# ML estimates for materials that may not exist

CsK₂AcBr₆ in R3, no. 146 was studied in ML-r2SCAN+rVV10, where its estimated band gap E_g equals 5.08 eV.
the Co(0001)/HfO₂(110) (polar orthorhombic hafnia structure) interface was studied in ML-r2SCAN+rVV10 with HSE06 band edges, where its φ_Bn equals 2.76 eV.
a solid solution of phosphorus in nickel at a temperature of 500 K was studied in ML-r2SCAN, where its Gibbs energy of GB segregation equals -1.06 eV.
Within ML-r2SCAN+rVV10 with HSE06 band edges, a Pnma Ni₂Si(100)/R3̄m BaSiF₆(112̄0) Schottky contact (remark: this method failed a lab check) is found to have a φ_Bn of 3.86 eV.
a MgEr contact to GaP(100) was studied in ML-r2SCAN with HSE06 band edges (remark: this method failed a lab check; 4f levels left out), where its φ_Bn equals 0.85 eV.
NaInCl₃ in Pnma, no. 62 was studied in ML-r2SCAN, where its ε_elec from r2SCAN equals 3.20.
Within ML-HSE06, amorphous As84Al16 oxynitride with 24% N (remark: a learned potential made the glass) is found to have an estimated E_g including tail states of 3.52 eV.
Within ML-DD-r2SCANH with spin-orbit coupling, Nd₂TiZn₄Pb₆O₂₁ in P2₁/m, no. 11 (remark: 4f levels left out) is found to have an estimated band gap E_g of 2.20 eV.
amorphous tantalum zirconium niobium oxide (Ta₀.₆₇Zr₀.₂₄Nb₀.₀₉O₂.₃₈) was studied in ML-r2SCAN with HSE06's shift (remark: a learned potential made the glass; this method failed a lab check), where its estimated optical band gap E_g from the Tauc plot equals 4.57 eV.
Within ML-r2SCAN, Si₃Sn₂I₆Br₄O₅ in Pm, no. 6 is found to have a m_e* of 0.68 mₑ.
Within ML-HSE06 + SOC, In0.3125Ga0.6875As/GaAs0.9375Sb0.0625 on GaAs(110) (remark: this method failed a lab check) is found to have a ΔE_v (In₀.₃₁₂₅Ga₀.₆₈₇₅As relative to GaAs₀.₉₃₇₅Sb₀.₀₆₂₅) of 0.05 eV.
Within ML-r2SCAN, the Sr₄MgAg₃(012) surface in Pmm2, no. 25 is found to have a WF of 2.75 eV.
Hg0.125Zn0.875Se0.625Te0.375/InP on InP(001) was studied in ML-HSE06 + SOC (remark: this method failed a lab check), where its ΔE_v (Hg₀.₁₂₅Zn₀.₈₇₅Se₀.₆₂₅Te₀.₃₇₅ relative to InP) equals 0.16 eV.
Within ML-r2SCAN, ZrO₂ with a crystalline Zr₃HfSi₄ metal gate, with 7 interfacial O atoms per nm² (remark: a learned potential made the glass) is found to have a rigid work of separation of 2.95 J/m^2.
C₅H₅O₂As₃ in P2₁/m, no. 11 was studied in ML-r2SCAN+rVV10, where its hole effective mass equals 2.09 mₑ.
Within ML-HSE06, substitutional Ge on the Sb site (Ge_Sb) in Li₃Zn₂SbO₆ in C2/m, no. 12 (remark: further charges may be stable) is found to have a (-1/0) CTL above the VBM of 0.63 eV.